These calculated values have been blurred a little, so none is exact

Compound, Symmetry, Case, Method, Result
diamond cubic Si, Fd-3m, "nearest-neighbor pair of an extra, interstitial oxygen atom and a lithium interstitial", approximate HSE06, binding energy of the neutral pair 0.16 eV
h-BN, -, complex of Be replacing a B atom and N substituting for B, approximate HSE06, defect-pair binding energy for Be_B(0) + N_B(+1) → Be_B–N_B(+1) 2.61 eV